Machine-learning estimates for possibly hypothetical materials

ML-r²SCAN gives Mg3Ti3Au2 (P2/c) a plasma frequency of 2.30 eV.
ML-r²SCAN gives Si₅N₂ (C2/c) a plasma frequency of 1.33 eV.
ML-r²SCAN predicts that MgIr₄Ge₆ (I4̄2m) has a plasma frequency of 2.99 eV.
ML-r²SCAN gives Ba₂NiZn₄Ge₃ (I4₁/a) a plasma frequency of 3.07 eV.
ML-r²SCAN predicts that Zr4Co3Rh (R-3m) has a plasma frequency of 3.81 eV.
ML-r²SCAN gives In5SnTe2 (I4/mmm) a plasma energy in r2SCAN of 5.52 eV.
ML-r²SCAN predicts that Pd₈Ga₂Te (C2/m) has a plasma frequency of 4.35 eV.
ML-r²SCAN predicts that NbGa₃B₂ (C2) has a plasma energy in r2SCAN of 4.06 eV.
ML-r²SCAN predicts that Nb4Zn3Cu9Sn16O8 (Cm) has a plasma frequency of 2.62 eV.
ML-r²SCAN gives TaAu2 (Immm) a plasma frequency of 5.31 eV.
ML-r²SCAN predicts that Ba₂Ge₄Ir₉Pd₉ (I4₁/amd) has a plasma frequency of 2.50 eV.
ML-r²SCAN gives HfSc2NiRu2Sn3 (P21/m) a plasma frequency of 2.63 eV.
ML-r²SCAN predicts that W₄Zn₅ (I4/mmm) has a plasma frequency of 4.05 eV.
ML-r²SCAN gives Co₃Cu₁₆IrW₂ (C2/m) a plasma frequency of 2.98 eV.
ML-r²SCAN, from the Fermi surface gives Sc₄CN (Immm) a mean plasma frequency of 2.68 eV.
ML-r²SCAN gives Ba4La2Y4Si2Sn3 (Pm) a plasma frequency of 1.32 eV.